At the ML-DFT (r2SCAN) level, Sr2PtO4 [Pbam] shows an electronic permittivity of 4.99. At the ML-r²SCAN with hybrid band edges level, the a-AlBO<sub>3</sub>–InP interface (remark: a learned potential made the glass; this method failed a lab check) shows an electron barrier of 4.02 eV. At the ML-DFT (r2SCAN) level, a-SiO<sub>2</sub>/(Gd,Y)O<sub>x</sub>/a-HfO<sub>2</sub> (Gd:Y = 75:25 in the interlayer) (remark: a learned potential made the glass; this method failed a lab check; the HfO2 is largely crystalline) shows a threshold shift of -0.439 V. At the ML-r²SCAN with HSE06's shift level, amorphous Lu30Y29Hf28Fe13 oxide (remark: a learned potential made the glass; this method failed a lab check) shows an estimated Tauc gap of 4.49 eV. At the ML-r²SCAN with hybrid band edges level, amorphous Be0.7Hf0.3O1.3 on InGaP2 (remark: a learned potential made the glass; this method failed a lab check) shows an electron barrier of 2.66 eV. According to ML-DFT (r2SCAN), the (110) surface of GaN [F-43m] has an adsorption energy of F by r2SCAN of 0.29 eV. According to an ML model of a dielectric-dependent hybrid + SOC, the β-Al<sub>0.75</sub>Ga<sub>1.25</sub>O<sub>3</sub>–β-AlGaO<sub>3</sub> heterointerface, coherently strained to (−201)-oriented β-Al<sub>0.5</sub>Ga<sub>1.5</sub>O<sub>3</sub> (remark: this method failed a lab check) has an electron barrier from the first layer into the second of 0.26 eV. At the ML-r²SCAN+rVV10 level, a neutral Ni vacancy in Ni12Si3Sb [Im-3m] (Ni-rich) shows a formation energy of 0.98 eV. At the ML-r²SCAN with hybrid band edges level, the a-Hf<sub>0.9</sub>Si<sub>0.1</sub>O<sub>1.22</sub>N<sub>0.52</sub>–ML MoS<sub>2</sub> interface (remark: a learned potential made the glass; this method failed a lab check) shows an electron barrier of 1.92 eV. At the ML-r²SCAN+U level, As4 Co1 O12 [Pc] shows a hole mass of 9.9 m_e. At the ML-DFT (r2SCAN) level, SiO<sub>2</sub>/HfO<sub>2</sub> (amorphous, dipole layer: Sm oxide, cation dose: 3.6×10¹⁴/cm²) (remark: a learned potential made the glass; this method failed a lab check; the HfO2 is largely crystalline) shows a threshold shift of -0.492 V. At the ML-DFT (r2SCAN) level, the (010) surface plane of Cu6 Hf1 Mn1 S6 Te2 [Pmm2] shows a work function of 5.37 eV.